Estimates, from a fitted model

For each compound: ML-estimated shear modulus [GPa]; ML-estimated melting temperature T_m [kelvins]; ML-estimated volume per atom [Å³ per atom]; ML-estimated thermal conductivity [W/(m K)]; ML-estimated bulk modulus B [GPa]
SbBr$_6$: 4.8, 337, 36, 0.80, 8.3
CeTbMg: 18, 1002, 31, 4.55, 34.5
Rh$_{0.95}$Au$_{0.05}$: 130, 2008, 14.0, 102, 256
V$_2$BS: 130, 2143, 11.5, 31.7, 197
Sr$_2$Si$_3$Se$_2$O$_{12}$: 33, 1314, 13.9, 2.19, 59
Zn$_2$WSi: 90, 1507, 14.3, 18.4, 152
SrCu$_2$As$_{1.9}$P$_{0.1}$: 31, 1290, 18.8, 13.9, 68
Tm$_2$Mo$_2$O$_7$: 79, 1982, 12.1, 3.50, 173
Mg$_4$Ru$_3$F$_{20}$: 28, 1000, 12.6, 3.06, 30.7
BaNaCl3: 13, 953, 28, 1.05, 26.9
Cu$_3$Se: 28, 1119, 15.1, 5.5, 86
CaMg(GeO$_3$)$_2$ (space group #148): 71, 1750, 11.5, 6.2, 128
K2Na3PtCl9: 7.1, 659, 26, 0.74, 15.9
Ho(OGe)2: 41, 1473, 16.1, 13.4, 94
NdHf<sub>3</sub>C: 62, 2152, 21, 13.7, 109
Zn$_3$Fe$_2$(GeO$_4$)$_3$ (space group #230): 71, 1549, 10.6, 5.3, 166
AlGaCo: 77, 1253, 13.6, 26.1, 129
ZrSb: 54, 1982, 24, 10.4, 95
Na$_9$GaAs$_4$: 14, 1103, 25, 1.42, 28.1
Pr3Pd4Ge4: 37, 1611, 20, 6.9, 107
Nd$_3$MgC: 29, 1260, 27, 2.84, 53
AlFe$_{0.8}$Co$_{0.2}$: 100, 1570, 12.2, 10.9, 166
sodium pyrosilicate (space group #4): 32, 1333, 12.8, 2.60, 58
AlCr: 77, 1687, 13.5, 20.9, 124
copper(II) hexafluorosilicate: 26, 753, 11.7, 3.20, 26.5
CeV2: 19, 1264, 19.5, 10.1, 74
TiAlB: 140, 2255, 12.0, 44.5, 158
Ta$_4$AlN$_3$: 120, 2457, 12.1, 15.3, 284
Sr$_{2.086}$Fe$_{0.894}$O$_4$: 56, 1672, 13.5, 3.64, 119
Hf$_4$AlO$_3$ (space group #194): 100, 2348, 13.8, 9.6, 201
AsH$_4$As$_3$: 9, 384, 16.3, 3.93, 11.7
CaSc$_2$ (space group #194): 20, 1264, 30, 23.4, 38.8